At the ML-r2SCAN level, hexagonal Gd$_{3}$Sb$_{2}$Te [P6$_{3}$/mmc, No. 194] shows an intrinsic resistivity at 300 K of 33 μΩ·cm.

At the ML-r2SCAN level, monoclinic K$_{2}$GeSe$_{3}$ [C2/m, No. 12] shows a ΔH$_{f}$ of -1.0 eV/atom.

According to ML-r2SCAN, monoclinic Mg$_{3}$Sc$_{6}$TiCdAg$_{27}$ [C2, No. 5] has a modulus of elasticity in shear of 30 GPa.

At the ML-r²SCAN+rVV10 level, a neutral missing Ba atom in orthorhombic BaLa$_{2}$S$_{4}$ [Pnma, No. 62] (Ba-rich) shows a formation enthalpy of 7.7 eV.